Rb6LaBi3 (R-3m), temperature: 300 by ML-r2SCAN -> lattice contribution to the thermal conductivity at room temperature (directional average, single isotope per element, r2SCAN + BTE) 0.321 W/mK
Sr6Po3Se2S (C2/m), at 300 K by ML-r2SCAN+rVV10 -> isotopically pure lattice thermal conductivity 3.15 W/mK
Be2HgO5Te (C2), temperature: 300 by ML-r2SCAN -> lattice contribution to the thermal conductivity at room temperature (directional average, single isotope per element, r2SCAN + BTE) 3.8 W/mK
BeSb2Si (Pna21) by ML-r2SCAN+rVV10 -> lattice contribution to the thermal conductivity at room temperature (directional average, single isotope per element, r2SCAN + BTE) 58 W/mK
Sr3CoN3 (P63/m), at 300 K by ML-r2SCAN -> isotopically pure lattice thermal conductivity 5.2 W/mK
Ba4CrFe2MoO12 (Cm), at 300 K by ML-r2SCAN+U -> isotopically pure lattice thermal conductivity 3.6 W/mK
beryllium tin phosphide BeSnP2 (P-4m2) by ML-r2SCAN -> lattice contribution to the thermal conductivity at room temperature (directional average, single isotope per element, r2SCAN + BTE) 55 W/mK
BaYScTe4 (Pnma), at 300 K by ML-r2SCAN -> isotopically pure lattice thermal conductivity 1.33 W/mK
AlCGeN (Pmn21), temperature: 300 by ML-r2SCAN -> lattice contribution to the thermal conductivity at room temperature (directional average, single isotope per element, r2SCAN + BTE) 211 W/mK
calcium lead aluminum oxide CaPbAl4O8 (Imm2) by ML-r2SCAN -> lattice contribution to the thermal conductivity at room temperature (directional average, single isotope per element, r2SCAN + BTE) 2.82 W/mK
lanthanum actinium beryllium oxide LaAcBe2O5 (Cc), for T = 300 K by ML-r2SCAN -> isotopically pure lattice thermal conductivity 2.08 W/mK
strontium lanthanum oxide Sr3La4O9 (R3), for T = 300 K by ML-r2SCAN -> isotopically pure lattice thermal conductivity 1.96 W/mK